Values estimated by a neural network for possibly hypothetical materials:

La₂ZnIrO₆ (R3̄) by ML-r2SCAN meta-GGA (remark: without LO-TO splitting) -> top optical phonon 670 cm⁻¹